Wherever a method is named below, the value is a machine-learned estimate of what it would give, not a calculation or measurement. Some random noise has been added.

Question: For an interface between LaZn and SiGe(110) containing C at an interstitial site (remark: an idealized interface), what is the interfacial dopant segregation energy in surrogate r2SCAN? Answer: -3.0 eV.
For Re(0001) deposited over 0.73 ML of H on Ta-ended CuAl2-type Ta2B(001) (remark: not checked against measurements), we find the surrogate r2SCAN work of separation (relaxed separated slabs minus the joined interface, per unit area, with the impurity on its preferred side) to be 3.9 J/m².
The surrogate HSE06 result for the neutral complex binding energy of a single As atom replacing Si paired with a single vanadium atom replacing Ge at nearest-neighbour distance in SiGe (F-43m) is about 1.3 eV.
Modelling S on the Si sublattice at the junction of amorphous Zr0.9Al0.1O1.95 and Si(001) (remark: an idealized interface; a learned potential made the glass) with surrogate r2SCAN, one finds that the interfacial segregation energy (energy at the preferred interface site, taking the semiconductor interior as zero) is -1.3 eV.
